# Surrogate-model predictions for known or invented materials

With ML-r2SCAN+rVV10, we obtain for a film of CaIr2P2 (10-10) [P3221] on HfO2 (111) [Fm-3m] (remark: this method failed a lab check) a W_sep of 1.19 J/m^2.
With ML-r2SCAN+rVV10, we obtain for a film of CeO2 (111) [Fm-3m] on Al (111) [Fm-3m] (remark: this method failed a lab check) a W_sep of 2.14 J/m^2.
With ML-r2SCAN+rVV10, we obtain for a film of SrSe (100) [Fm-3m] on ZnSnAs2 (110) [I-42d] (remark: this method failed a lab check) a W_sep of 0.40 J/m^2.
With ML-r2SCAN+rVV10, we obtain for a film of CsPbF3 (100) [Pm-3m] on Pb (100) [Fm-3m] (remark: this method failed a lab check) a W_sep of 0.39 J/m^2.
Calculations on a film of InGaSb2 (001) [P-4m2] [zincblende (100)] on LaOCl (001) [P4/nmm] with ML-r2SCAN+rVV10 (remark: this method failed a lab check) yield a W_sep of 0.29 J/m^2.
Calculations on a film of ScSi (001) [Cmcm] on Bi2SiO5 (110) [Cmc21] with ML-r2SCAN+rVV10 (remark: this method failed a lab check) yield a W_sep of 1.94 J/m^2.
Calculations on Fm-3m YSb(100) on C2/m Gd3BiO3(100) with ML-r2SCAN+rVV10 (remark: this method failed a lab check) yield a W_sep of 1.02 J/m^2.
Calculations on a film of HfGe2 (010) [Cmcm] on CdS (0001)A [P63mc] with ML-r2SCAN+rVV10 (remark: this method failed a lab check) yield a W_sep of 1.57 J/m^2.
With ML-r2SCAN+rVV10, we obtain for a film of LiH (100) [Fm-3m] on Sr2TiO4 (001) [I4/mmm], fit 2 (remark: this method failed a lab check) a W_sep of 0.67 J/m^2.
With ML-r2SCAN+rVV10, we obtain for a film of Mg (0001) [P63/mmc] on 6H SiC (0001)B (remark: this method failed a lab check) a W_sep of 3.09 J/m^2.
With ML-r2SCAN+rVV10, we obtain for a film of Bi2Se3 (0001) [R-3m] on Cu (111) [Fm-3m] (remark: this method failed a lab check) a W_sep of 1.15 J/m^2.
With ML-r2SCAN+rVV10, we obtain for a film of ZnGa2Te4 (100) [I-4] on Ba2SnO4 (001) [I4/mmm] (remark: this method failed a lab check) a W_sep of 0.22 J/m^2.
Calculations on a film of Mg3Sb2 (0001) [P-3m1] on SnF4 (001) [I4/mmm] with ML-r2SCAN+rVV10 (remark: this method failed a lab check) yield a W_sep of 1.45 J/m^2.
With ML-r2SCAN+rVV10, we obtain for P63/mmc Na3Sb(0001) on Fd-3m LaMg2(111) (remark: this method failed a lab check) a W_sep of 0.86 J/m^2.
With ML-r2SCAN+rVV10, we obtain for a film of Pd (100) [Fm-3m] on MoSe2 (0001) [P63/mmc] (remark: this method failed a lab check) a W_sep of 1.41 J/m^2.
Calculations on a film of Sn (100) [I41/amd] on Tl2O (0001) [R-3m] with ML-r2SCAN+rVV10 (remark: this method failed a lab check) yield a W_sep of 0.44 J/m^2.
Calculations on a film of MgAg (111) [Pm-3m] on Gd2O3 (110) [Ia-3] with ML-r2SCAN+rVV10 (remark: this method failed a lab check) yield a W_sep of 1.33 J/m^2.
Calculations on a film of InNbO4 (110) [P2/c] on BiOF (001) [P4/nmm] with ML-r2SCAN+rVV10 (remark: this method failed a lab check) yield a W_sep of 0.85 J/m^2.
Calculations on a film of ZnSnF6 (01-12) [R-3] on InAs (111)A [F-43m] with ML-r2SCAN+rVV10 (remark: this method failed a lab check) yield a W_sep of 0.60 J/m^2.
Calculations on a film of MoSi2 (001) [I4/mmm] on TiO2 (110) [P42/mnm], fit 4 with ML-r2SCAN+rVV10 (remark: this method failed a lab check) yield a W_sep of 1.33 J/m^2.
With ML-r2SCAN+rVV10, we obtain for P4/mmm TiAl(110) on Immm K2PtS2(011) (remark: this method failed a lab check) a W_sep of 0.82 J/m^2.
Calculations on P4/mmm BaNb7O9(001) on P63/mmc WSe2(0001) with ML-r2SCAN+rVV10 (remark: this method failed a lab check) yield a W_sep of 0.65 J/m^2.
With ML-r2SCAN+rVV10, we obtain for a film of Cu2SnTe3 (101) [Imm2] on Al5C3N (0001) [P63/mmc], fit 2 (remark: this method failed a lab check) a W_sep of 0.53 J/m^2.
Calculations on a film of Mn2Au (001) [I4/mmm] on MgPSe3 (0001) [R-3] with ML-r2SCAN+rVV10 (remark: this method failed a lab check) yield a W_sep of 1.71 J/m^2.